# Neural-network predictions (not simulated directly)

compound  space group  system  theory  result
BeCdTe2  I-42d  at 300 K  ML-r2SCAN+rVV10  median heat-carrier speed 1.85 km s⁻¹
Ca₂RhPdN  P4/mmm  -  ML-r2SCAN  fraction of daylight transmitted by a 10-nm-thick film 37.9 %